Machine-learning estimates (not first-principles results)

According to ML-r2SCAN with HSE06 band edges, CaSn<sub>3</sub>/Si(001), with As segregation (remark: this method failed a lab check) has an electron barrier of 0.20 eV.
At the ML-r2SCAN with HSE06 band edges level, Pd<sub>3</sub>Sn/InAs(001) (remark: this method failed a lab check) shows an electron barrier of -0.32 eV.
According to ML-r2SCAN with HSE06 band edges, Zr<sub>3</sub>Ir/AlGaN<sub>2</sub>(0001) (remark: this method failed a lab check) has an electron barrier of 0.95 eV.
According to ML-r2SCAN with HSE06 band edges, HfGa<sub>2</sub>/β-Ga<sub>2</sub>O<sub>3</sub>(001) (remark: this method failed a lab check) has an electron barrier of -0.05 eV.
According to ML-r2SCAN with HSE06 band edges, IrGa/InAlAs<sub>2</sub>(110) (remark: this method failed a lab check) has an electron barrier of 0.51 eV.
According to ML-r2SCAN with HSE06 band edges, VPt<sub>2</sub>/ZnO(10-10) (remark: this method failed a lab check) has an electron barrier of -0.11 eV.
At the ML-r2SCAN with HSE06 band edges level, YIn<sub>3</sub>/AlGaAs<sub>2</sub>(001) (remark: this method failed a lab check) shows an electron barrier of 0.59 eV.
At the ML-r2SCAN with HSE06 band edges level, ScPt/AlN(0001) (remark: this method failed a lab check) shows an electron barrier of 2.73 eV.
At the ML-r2SCAN with HSE06 band edges level, PtSn2 on Si(001), with segregated In (remark: this method failed a lab check) shows an electron barrier of 0.67 eV.
According to ML-r2SCAN with HSE06 band edges, Zr<sub>5</sub>Pb<sub>3</sub>/In<sub>2</sub>AsP(001) (remark: this method failed a lab check) has an electron barrier of -0.11 eV.
At the ML-r2SCAN with HSE06 band edges level, SrVO3 on AlN(000-1) (remark: this method failed a lab check) shows an electron barrier of 4.32 eV.
According to ML-r2SCAN with HSE06 band edges, HfGe<sub>2</sub>/Si(001), with Li segregation (remark: this method failed a lab check) has an electron barrier of 0.29 eV.
According to ML-r2SCAN with HSE06 band edges, LaRu2 on AlN(000-1) (remark: this method failed a lab check) has an electron barrier of 2.92 eV.
At the ML-r2SCAN with HSE06 band edges level, La<sub>5</sub>Si<sub>3</sub>/BAs(001) (remark: this method failed a lab check) shows an electron barrier of 1.13 eV.
At the ML-r2SCAN with HSE06 band edges level, MoN on Ge(111) (remark: this method failed a lab check) shows an electron barrier of 0.61 eV.
At the ML-r2SCAN with HSE06 band edges level, YAg/c-BN(001) (remark: this method failed a lab check) shows an electron barrier of 3.29 eV.